Surrogate-model predictions

beta-Ga2O3 [C2/m], interstitial F next to interstitial Ga / estimated HSE06 / complex binding energy for neutral defects (> 0 is attractive) 3.68 eV